ML-r²SCAN+rVV10 gives FeSe$_2$(010) grown on tetragonal BaTiO$_3$(110) an interfacial dipole shift of 1.14 eV. ML-r²SCAN+rVV10 predicts that HfN(100) grown on K$_2$Te(110) has an interfacial dipole shift of 0.26 eV. ML-r²SCAN+rVV10 predicts that SrGeO$_3$(10-1) grown on ZnTe(100) has an interfacial dipole shift of -0.82 eV. ML-r²SCAN+rVV10 gives Te(10-10) grown on CaF$_2$(110) an interfacial dipole shift of 0.31 eV. ML-r²SCAN+rVV10 predicts that Fe(110) grown on BaSnO$_3$(100) has an interfacial dipole shift of 1.13 eV. ML-r²SCAN+rVV10 predicts that hexagonal CuI(10-10) grown on AlGaAs$_2$(001) [zincblende (100)] has an interfacial dipole shift of 0.25 eV. ML-r²SCAN+rVV10 predicts that GaAs(110) grown on Sc$_2$O$_3$(110) has an interfacial dipole shift of 1.94 eV. ML-r²SCAN+rVV10 gives Fm-3m Pt(100) on I4/mmm La2O2Te(103) an interfacial dipole shift of 2.30 eV. ML-r²SCAN+rVV10 gives R-3m NaTlO2(10-14) on P4/nmm CaHI(001) an interfacial dipole shift of 0.20 eV. ML-r²SCAN+rVV10 predicts that Fm-3m CaF2(110) on Fm-3m CaTe(100) has an interfacial dipole shift of -1.82 eV. ML-r²SCAN+rVV10 gives CdTe(111)B grown on YPO$_4$(100) an interfacial dipole shift of 0.35 eV. ML-r²SCAN+rVV10 gives Ge(100) grown on InPO$_4$(010) an interfacial dipole shift of -2.22 eV.